Machine-learning estimates, not calculations

Formula; Method; Remark; Result
Fd-3m SrPd2(110) on Pm-3m HoTl(100); estimated r2SCAN+rVV10; -; interface separation energy 3.1 J/m2
MgGeP2(110) on an ε-GaSe(0001) substrate; estimated r2SCAN+rVV10; -; interface separation energy 0.2 J/m2
ZnTe(100) on a MgGeAs2(001) substrate; estimated r2SCAN+rVV10; -; interface separation energy 1.4 J/m2
B2O3(01-11) on a TiCoSb(110) substrate; estimated r2SCAN+rVV10; -; interface separation energy 0.5 J/m2
V3S(100) on an IrO2(110) substrate; estimated r2SCAN+rVV10; -; interface separation energy 4.4 J/m2
Cmme Pb2OClF(010) on Pbcm CaNb2O4(100); estimated r2SCAN+rVV10; -; interface separation energy 0.7 J/m2
DyH2(111) on a CuS(0001) substrate; estimated r2SCAN+rVV10; -; interface separation energy 2.8 J/m2
FeNi(001) on a HfO2(010) [Pbca] substrate; estimated r2SCAN+rVV10; this method failed a lab check: work of separation; interface separation energy 2.3 J/m2
YGa2(0001) on a CuAl(001) substrate; estimated r2SCAN+rVV10; -; interface separation energy 2.9 J/m2
I4/mmm In(001) on C2/m CoGe(110); estimated r2SCAN+rVV10; -; interface separation energy 2.4 J/m2
RuAl(110) on a LiZnP(110) substrate; estimated r2SCAN+rVV10; this method failed a lab check: work of separation; interface separation energy 2.5 J/m2
LaNi2(100) on a RbDyO2(10-14) substrate; estimated r2SCAN+rVV10; this method failed a lab check: work of separation; interface separation energy 1.4 J/m2
Cu3Au(111) on W2B(101) (CuAl2 structure); estimated r2SCAN+rVV10; this method has passed no lab check, and failed one on pairs that react; work of interfacial separation per unit area 3.8 J/m2
Ni3C(10-14) on a cubic GaN(100) substrate; estimated r2SCAN+rVV10; this method failed a lab check: work of separation; interface separation energy 4.1 J/m2
SrMg(110) on an YGe(010) substrate; estimated r2SCAN+rVV10; -; interface separation energy 1.5 J/m2
TaC(100) on a ferroelectric orthorhombic HfO2(100) substrate; estimated r2SCAN+rVV10; this method failed a lab check: work of separation; interface separation energy 1.9 J/m2
Co2FeSi(110) on a RbBr(110) substrate; estimated r2SCAN+rVV10; this method failed a lab check: work of separation; interface separation energy 0.5 J/m2
V(110)/Ta-terminated Ta2N(10−11) interface; estimated r2SCAN+rVV10; this method has passed no lab check, and failed one on pairs that react; work of interfacial separation per unit area 5.1 J/m2
CuAl(11-2) on a SrHCl(001) substrate; estimated r2SCAN+rVV10; this method failed a lab check: work of separation; interface separation energy 0.4 J/m2
ZrH2(101) on a V6Si5(010) substrate; estimated r2SCAN+rVV10; -; interface separation energy 2.9 J/m2
Rh(111)/zinc blende-type SiC(110) interface; estimated r2SCAN+rVV10; this method failed its lab check; work of interfacial separation per unit area 4 J/m2
Fm-3m Be2C(111) on Cmcm CaSO4(001); estimated r2SCAN+rVV10; -; interface separation energy 0.5 J/m2
ZrTe3(001) on a ScB2(11-20) substrate; estimated r2SCAN+rVV10; -; interface separation energy 1.2 J/m2
AuZn(110) on a Sr2SnS4(010) substrate; estimated r2SCAN+rVV10; this method failed a lab check: work of separation; interface separation energy 0.6 J/m2